Estimates, from a fitted model

# ML-estimated thermal conductivity [W/(m K)]; ML-estimated formation enthalpy [eV/atom]; ML-estimated shear modulus [GPa]
MnMg2Bi2 intermetallic 2.12, -0.25, 19.2
zinc gallium antimonide (Zn3GaSb3) 3.42, -0.15, 30.4
SrLa4Gd2Ti4O18 1.58, -3.63, 81
Bi2S1.85Te1.15 [R-3m] 0.94, -0.26, 20.3
TmZn2Br7 0.67, -1.51, 7.4
CuSnSCl2 0.94, -0.78, 15.7
EuAsTe3 0.83, -0.81, 16.5
iron cobalt sulfide (Fe2CoS3) 3.58, -0.53, 35.0
rubidium selenide (RbSe) 0.84, -1.09, 7.4
manganese cobalt sulfide (Mn0.1Co0.9S2) 6.8, -0.54, 59
Ti1.007Se0.08S1.92 4.14, -1.43, 28.2
CoBr 3.02, -0.48, 11.9
magnesium zinc oxide (Mg0.48Zn0.52O) 15.9, -2.44, 57
LaMg3As3 3.24, -1.01, 36.3
Na3Cd6Hg2Bi3S14 0.64, -0.63, 21.0
IrSiS4 14.2, -0.64, 40.1
potassium iron chloride (K3Fe2Cl9) 1.32, -1.62, 9.1
PdBiSCl2 0.93, -0.69, 15.8
Nd0.03Dy0.97VO4 7.5, -3.19, 52
MnV2S4 [C2/m] 3.23, -1.13, 42.8
potassium tungsten sulfide (K2WS4) 1.31, -1.05, 7.1
Eu2S4O11 2.75, -2.05, 18.0
SCsBi 0.56, -0.81, 8.9
manganese oxide (Mn2O) 9.9, -1.16, 63
cesium beryllium phosphide (CsBe4P3) 5.9, -0.52, 45.2
thallium silver sulfide (TlAg9S5) 0.219, -0.14, 12.8
GeMgP2 21.5, -0.41, 32.9
FS 1.95, -1.02, 3.88
V2GeO4 [No. 227] 4.40, -2.23, 70
Mg2Cr2In2HgSe9 0.98, -0.80, 20.9
zinc scandium oxide (ZnScO2) 6.2, -2.89, 59
Er2Dy2Lu2Si6O21 3.79, -3.55, 65